Estimates, from a fitted model

Columns: ML-estimated band gap [eV]; ML-estimated formation enthalpy [eV/at.]; ML-estimated compression modulus [GPa]
RbRu(SO4)2: 2.14 -1.59 30.2
Na2Sr2MnB4H25: 4.08 -0.28 24.8
ZnHF: 5.20 -1.28 36.5
Si0.98Sn0.02: 1.03 -0.04 93
InCuSe1.62S0.38: 1.05 -0.53 59
Tm3P3Zn2S14: 2.83 -1.14 46.3
trigonal Se0.9S0.1 (P3121, trigonal): 1.92 0.01 15.2
SnSi6Te10: 1.24 -0.18 20.9
Ag1.2Li0.8PHO4: 3.96 -1.78 54
Rb2PtBr6: 1.81 -1.19 13.9
SnH6B2S: 3.88 -0.12 13.2
Sr4Ga4GeS12: 3.28 -1.49 43.7
Ba2Co0.4Ni0.6Si2O7: 3.85 -3.01 97
EuCu2Ge0.9Sn0.1S4: 2.20 -0.98 64
SmCrN3: 1.10 -0.98 165
Co0.7Ni0.3H4I2O8: 3.16 -0.78 31.4
Eu0.9Sb0.1S2: 1.63 -1.72 59
NdO6AsSr2: 4.39 -2.96 134
Sc0.4In1.6O3 (R-3c): 3.53 -2.32 179
Co2HgBi2S6: 0.96 -0.39 47.9
Na3Ga3Ge7S20: 3.21 -0.76 28.6
Ca3N1.2P0.8: 1.61 -1.15 69
Mn0.17Zn0.83SiN2: 3.92 -1.01 197
ClTe: 1.74 -0.36 15.5